# A fitted model's guesses for materials that may not exist

Calculations on a film of P6₃/mmc MoS₂(0001) on I4/mmm Bi₂O₂Te(103) with ML-r²SCAN+rVV10 yield an interface dipole of 0.30 eV. With ML-r²SCAN+rVV10, we obtain for a film of Fm3̄m YSb(100) on R3m KNO₃(112̄0) an interface dipole of 0.99 eV. With ML-r²SCAN+rVV10, we obtain for a film of Fm3̄m RbH(110) on P4₂/nmc ZrO₂(100) an interface dipole of -2.05 eV. Calculations on a film of R3̄m RbDyO₂(0001) on Pmn2₁ Ag₃AsS₄(010) with ML-r²SCAN+rVV10 yield an interface dipole of -3.39 eV.